Surrogate-model predictions

## rhombohedral Ni$_{3}$Se$_{2}$ (10$\bar{1}$1) on top of body-centered cubic K (100)
surrogate r²SCAN+rVV10 results
work of separation: 1.09 J/m²

## cubic V$_{3}$Ge (100) on top of W5Si3-type V$_{5}$Si$_{3}$ (100)
surrogate r²SCAN+rVV10 results
work of separation: 5.02 J/m²

## B-terminated MgB$_{2}$ (10$\bar{1}$4)/Ir (111) interface
surrogate r²SCAN+rVV10 results
remark: this method has passed no lab check, and failed one on pairs that react
work of separation: 3.61 J/m²

## hexagonal Hf (10$\bar{1}$1) on top of monoclinic Pt$_{3}$Si (110)
surrogate r²SCAN+rVV10 results
work of separation: 5.12 J/m²

## tetragonal CdZnTe$_{2}$ (112) [zincblende (110)] on top of rhombohedral RbNdS$_{2}$ (10$\bar{1}$4)
surrogate r²SCAN+rVV10 results
work of separation: 0.39 J/m²

## hexagonal YCu$_{5}$ (10$\bar{1}$0) on top of TaN (10$\bar{1}$0) (P$\bar{6}$m2)
surrogate r²SCAN+rVV10 results
work of separation: 2.54 J/m²

## Pm-3m NbIr3(111) on P4/nmm ThOS(001)
surrogate r²SCAN+rVV10 results
remark: this method failed a lab check: work of separation
work of separation: 1.98 J/m²

## cubic FeCo (110) on top of orthorhombic Ba$_{2}$ZnSb$_{2}$ (010)
surrogate r²SCAN+rVV10 results
remark: this method failed a lab check: work of separation
work of separation: 1.45 J/m²

## Nb$_{2}$C (01$\bar{1}$1)/CuPd (110) interface
surrogate r²SCAN+rVV10 results
remark: this method has passed no lab check, and failed one on pairs that react
work of separation: 3.6 J/m²

## RhSi (110)/Na (110) interface
surrogate r²SCAN+rVV10 results
remark: this method has passed no lab check, and failed one on pairs that react
work of separation: 1.59 J/m²

## face-centered cubic Al (111) on top of tetragonal NbP (103)
surrogate r²SCAN+rVV10 results
work of separation: 2.1 J/m²

## tetragonal FePt (001) on top of trigonal MgI$_{2}$ (0001)
surrogate r²SCAN+rVV10 results
remark: this method failed a lab check: work of separation
work of separation: 0.3 J/m²

## hexagonal Mg (0001) on top of pyroxene-type BiGaO$_{3}$ (010)
surrogate r²SCAN+rVV10 results
remark: this method failed a lab check: work of separation
work of separation: 0.49 J/m²

## Pt(111) on TiO2(110) (brookite structure)
surrogate r²SCAN+rVV10 results
remark: this method failed a lab check: a work of adhesion's change between two substrates
work of separation: 0.86 J/m²

## B2 TbZn (110) on top of rhombohedral RbDyO$_{2}$ (0001)
surrogate r²SCAN+rVV10 results
remark: this method failed a lab check: work of separation
work of separation: 0.33 J/m²

## tetragonal PaAs$_{2}$ (001) on top of orthorhombic ZrPtGe (001)
surrogate r²SCAN+rVV10 results
work of separation: 2.13 J/m²

## Fm-3m PtIn2(111) on Fd-3m Pd13Te3(111)
surrogate r²SCAN+rVV10 results
work of separation: 2.96 J/m²

## NaCl-type TbAs (100) on top of hexagonal Zr$_{5}$Ge$_{3}$ (10$\bar{1}$0)
surrogate r²SCAN+rVV10 results
work of separation: 2.3 J/m²

## Pnma PdSi(101) on F-43m BeTe(111)B
surrogate r²SCAN+rVV10 results
remark: this method failed a lab check: work of separation
work of separation: 1.2 J/m²

## ThO$_{2}$ (111)/Pb (001) interface
surrogate r²SCAN+rVV10 results
remark: this method failed a lab check: a work of adhesion's change between two substrates
work of separation: 0.39 J/m²

## cubic TlBr (110) on top of tetragonal BaSrTi$_{2}$O$_{6}$ (100) [perovskite (110)]
surrogate r²SCAN+rVV10 results
work of separation: 0.59 J/m²

## cementite-type Cr$_{3}$C (010) on top of cubic MgAg (110)
surrogate r²SCAN+rVV10 results
work of separation: 3.37 J/m²

## Im-3m Li(100) on Pm-3n V3Sb(100)
surrogate r²SCAN+rVV10 results
work of separation: 1.82 J/m²

## tetragonal CuAl$_{2}$ (211) on top of hexagonal Zr$_{5}$Al$_{3}$C (10$\bar{1}$1)
surrogate r²SCAN+rVV10 results
work of separation: 3.31 J/m²

## tetragonal TlInSe$_{2}$ (110) on top of rhombohedral NaErS$_{2}$ (10$\bar{1}$4)
surrogate r²SCAN+rVV10 results
work of separation: 0.49 J/m²

## inverse perovskite Ti$_{3}$InN (110) on top of hexagonal Hf (0001)
surrogate r²SCAN+rVV10 results
work of separation: 3.8 J/m²

## columbite-type CaNb$_{2}$O$_{6}$ (100) on top of tetragonal ZnF$_{2}$ (100)
surrogate r²SCAN+rVV10 results
work of separation: 0.66 J/m²

## rutile-type IrO$_{2}$ (101) on top of H-phase Ti$_{2}$AlN (0001)
surrogate r²SCAN+rVV10 results
work of separation: 6.33 J/m²

## P4/mmm CoPt(001) on Pnma YCuS2(001)
surrogate r²SCAN+rVV10 results
remark: this method failed a lab check: work of separation
work of separation: 1.86 J/m²

## monoclinic NbSb$_{2}$ (10$\bar{1}$) on top of PbFCl-type LaSF (001)
surrogate r²SCAN+rVV10 results
remark: this method failed a lab check: work of separation
work of separation: 0.35 J/m²

## TiSi$_{2}$ (021) (Cmcm) on top of TaN (10$\bar{1}$1) (P$\bar{6}$2m)
surrogate r²SCAN+rVV10 results
work of separation: 2.77 J/m²

## orthorhombic GaO$_{2}$H (100) on top of chalcopyrite AgAlTe$_{2}$ (110)
surrogate r²SCAN+rVV10 results
work of separation: 0.64 J/m²